Learned estimates of DFT results for real and hypothetical materials

Task: estimate the ML-r2SCAN result for MgAl$_{3}$(SiO$_{3}$)$_{4}$ [Pm, monoclinic] (temp. 300 K).
Answer: phonon thermal conductivity of the isotopically pure crystal 11.2 W/(m K)

Task: estimate the ML-r2SCAN+rVV10 result for ScCrS$_{3}$ [Cmc2$_{1}$, orthorhombic].
Answer: isotope-pure κ$_{ph}$ at T = 300 K, averaged over directions (BTE, r2SCAN) 10.7 W/(m K)

Task: estimate the ML-r2SCAN+U result for MgMn$_{2}$V$_{2}$O$_{8}$ [Amm2, orthorhombic] (temp. 300 K).
Answer: phonon thermal conductivity of the isotopically pure crystal 3.3 W/(m K)

Task: estimate the ML-r2SCAN+rVV10 result for Rb3NaPa2Te6 [C2/m] (at 300 K).
Answer: phonon thermal conductivity of the isotopically pure crystal 1.27 W/(m K)

Q: What does ML-r2SCAN give for Ca$_{3}$Ga$_{2}$Ti$_{4}$O$_{14}$ [P3m1, trigonal]?
A: The isotope-pure κ$_{ph}$ at T = 300 K, averaged over directions (BTE, r2SCAN) is 2.40 W/(m K).

Task: estimate the ML-r2SCAN+U result for Sr$_{2}$NiSO$_{8}$ [P6$_{3}$/mmc, hexagonal] (temp. 300 K).
Answer: phonon thermal conductivity of the isotopically pure crystal 3.4 W/(m K)

Task: estimate the ML-r2SCAN+rVV10 result for UON$_{3}$ [Cmce, orthorhombic] (temp. 300 K).
Answer: phonon thermal conductivity of the isotopically pure crystal 8.9 W/(m K)

Task: estimate the ML-r2SCAN result for Ca$_{3}$V$_{2}$O$_{8}$ [Cmce, orthorhombic].
Answer: isotope-pure κ$_{ph}$ at T = 300 K, averaged over directions (BTE, r2SCAN) 3.00 W/(m K)

Task: estimate the ML-r2SCAN result for Hg(OH)F [P2$_{1}$2$_{1}$2$_{1}$, orthorhombic] (temp. 300 K).
Answer: phonon thermal conductivity of the isotopically pure crystal 2.05 W/(m K)

Q: What does ML-r2SCAN give for RbNdS2 [R-3m] (at 300 K)?
A: The phonon thermal conductivity of the isotopically pure crystal is 3.6 W/(m K).

Q: What does ML-r2SCAN give for SrCrTeO6 [P-31c] (at 300 K)?
A: The phonon thermal conductivity of the isotopically pure crystal is 5.5 W/(m K).

Q: What does ML-r2SCAN give for KLaPdO$_{3}$ [C2/m, monoclinic]?
A: The isotope-pure κ$_{ph}$ at T = 300 K, averaged over directions (BTE, r2SCAN) is 3.8 W/(m K).

Task: estimate the ML-r2SCAN+U result for Co$_{5}$Mn$_{3}$O$_{16}$ [Pnma, orthorhombic] (temp. 300 K).
Answer: phonon thermal conductivity of the isotopically pure crystal 16.0 W/(m K)

Task: estimate the ML-r2SCAN+U result for CrV2MoO6 [R3] (at 300 K).
Answer: phonon thermal conductivity of the isotopically pure crystal 18.8 W/(m K)

Task: estimate the ML-r2SCAN+U result for MgFeZr$_{2}$O$_{6}$ [P1, triclinic] (temp. 300 K).
Answer: phonon thermal conductivity of the isotopically pure crystal 6.0 W/(m K)

Q: What does ML-r2SCAN give for AcGaN$_{2}$ [P2$_{1}$/c, monoclinic] (temp. 300 K)?
A: The phonon thermal conductivity of the isotopically pure crystal is 2.44 W/(m K).